Estimates, from a fitted model

For each compound: ML-estimated lattice constant c [Å]; ML-estimated Youngs modulus [GPa]; ML-estimated total thermal conductivity [W/(m K)]; ML-estimated highest Raman-active frequency [cm-1]; ML-estimated bulk modulus [GPa]
tetragonal BaFe2As0.4P1.6 (I4/mmm, No. 139) = 12.80 130 3.3 380 79
rhombohedral manganese platinum oxide (MnPtO2) (R-3m, No. 166) = 17.17 170 75 647 187
rhombohedral Cd2PI (R-3m, No. 166) = 22.09 41 1.4 297 37.2
tetragonal calcium cerium iron oxide (CaCe2Fe2O7) (P4_2/mnm, No. 136) = 10.68 180 3.9 677 152
trigonal LiCaAlF5.88Cl0.12 (P-31c, No. 163) = 9.87 90 3.8 602 70
hexagonal potassium gold germanide (KAu4Ge6) (P-6m2, No. 187) = 8.85 63 17 226 81
rhombohedral potassium erbium iodide (K3Er2I9) (R-3c, No. 167) = 18.08 17 0.51 167 12.6
Nd2Co3Cu9P7 (P-6) = 4.001 160 7.0 374 128
trigonal Si4PbO9 (P321, No. 150) = 9.47 110 2.2 1186 70